Within ML-r2SCAN, MnMoF6 [R-3, No. 148] is found to have a net moment of 0.22 μB/atom.
Within ML-r2SCAN+U, Sr2FeAl3O8 [Pmma, No. 51] is found to have a net moment of 0.00 μB/atom.
InTaO2F [P4/mmm, No. 123] was studied in ML-r2SCAN, where its net moment equals 0.00 μB/atom.
Tl2GeSe [I-42d, No. 122] was studied in ML-r2SCAN+rVV10, where its net moment equals 0.00 μB/atom.